According to ML-r2SCAN, a neutral Fe vacancy in Ba3FeN3 (P63/m) (Fe-rich) has an E$_{form}$ of 3.59 eV.
According to ML-r²SCAN+rVV10, a neutral lanthanum vacancy ($\mathrm{V_{La}}$) in orthorhombic La$_{3}$YSb$_{2}$ (Ibam, #72) (La-rich) has an E$_{form}$ of 1.30 eV.
At the ML-r2SCAN level, a neutral zirconium vacancy ($\mathrm{V_{Zr}}$) in tetragonal Zr$_{3}$As (P4/nmm, #129) (Zr-rich) shows an E$_{form}$ of 1.89 eV.
At the ML-r2SCAN level, a neutral niobium vacancy ($\mathrm{V_{Nb}}$) in monoclinic La$_{3}$Nb$_{3}$Te$_{2}$S$_{7}$ (P2$_{1}$/m, #11) (Nb-rich) shows an E$_{form}$ of 2.58 eV.
At the ML-r²SCAN+U level, a neutral oxygen vacancy ($\mathrm{Vac_{O}}$) in orthorhombic SrV$_{3}$O$_{7}$ (Pmmn, #59) (O-rich) shows an E$_{form}$ of 4.63 eV.
At the ML-r2SCAN level, a neutral oxygen vacancy ($\mathrm{V_{O}}$) in ilmenite MnIrO$_{3}$ (O-rich) shows an E$_{form}$ of 3.41 eV.
According to ML-r²SCAN+rVV10, a neutral tellurium vacancy ($\mathrm{V_{Te}}$) in rhombohedral Li$_{2}$YBiTe (R$\bar{3}$m, #166) (Te-rich) has an E$_{form}$ of 4.30 eV.
According to ML-r2SCAN, a neutral manganese vacancy ($\mathrm{V_{Mn}}$) in rhombohedral NiMn$_{2}$S$_{4}$ (R3m, #160) (Mn-rich) has an E$_{form}$ of 2.82 eV.
According to ML-r2SCAN, a neutral copper vacancy ($\mathrm{V_{Cu}}$) in tetragonal CuInSiS$_{4}$ (I$\bar{4}$, #82) (Cu-rich) has an E$_{form}$ of 1.21 eV.
According to ML-r2SCAN, a neutral silicon vacancy ($\mathrm{V_{Si}}$) in C40 TiSi$_{2}$ (Si-rich) has an E$_{form}$ of 2.07 eV.
At the ML-r2SCAN level, a neutral polonium vacancy ($\mathrm{V_{Po}}$) in triclinic Zn$_{8}$GaGe$_{7}$Po$_{16}$ (P1, #1) (Po-rich) shows an E$_{form}$ of 0.87 eV.
At the ML-PBEsol level, a neutral palladium vacancy ($\mathrm{V_{Pd}}$) in tetragonal TiRhPd$_{2}$ (P4/mmm, #123) (Pd-rich) shows an E$_{form}$ of 2.10 eV.
According to ML-r2SCAN, a neutral tungsten vacancy ($\mathrm{V_{W}}$) in triclinic W$_{3}$(Ru$_{2}$O$_{7}$)$_{2}$ (P$\bar{1}$, #2) (W-rich) has an E$_{form}$ of 5.30 eV.
At the ML-r2SCAN level, a neutral nitrogen vacancy ($\mathrm{V_{N}}$) in orthorhombic Mn$_{3}$O$_{4}$N (Cmcm, #63) (N-rich) shows an E$_{form}$ of 1.14 eV.
According to ML-r2SCAN, a neutral cadmium vacancy ($\mathrm{V_{Cd}}$) in cubic ordered Mg$_{0.125}$Cd$_{0.875}$Se (F$\bar{4}$3m, #216) (Cd-rich) has an E$_{form}$ of 3.83 eV.
At the ML-r2SCAN level, a neutral oxygen vacancy ($\mathrm{V_{O}}$) in orthorhombic SiHf$_{3}$O$_{8}$ (Immm, #71) (O-rich) shows an E$_{form}$ of 6.44 eV.